Estimates for ideal, clean interfaces

| formula | functional | remark | work of separation [J/m²] |
|---|---|---|---|
| tetragonal V3B2 (110) on a hexagonal beryllium (10-11) substrate | estimated r²SCAN+rVV10 | - | 4.42 |
| cubic gold (111) on a cubic cobalt(II,III) oxide (111) substrate | estimated r²SCAN+rVV10 | this method failed a lab check: work of separation | 1.7 |